Within ML-r2SCAN meta-GGA, La9In3S2 [P-3m1] is found to have a ΔEf of -0.95 eV/atom.